{"formula": "orthorhombic Sr2Ni2Cu", "sg": "Immm", "xc": "ML-DFT-r2SCAN", "elastic constant (C12) [GPa]": 48}
{"formula": "tetragonal CaIr2GeAs", "sg": "P4/nmm", "xc": "ML-DFT-r2SCAN", "elastic constant (C12) [GPa]": 119}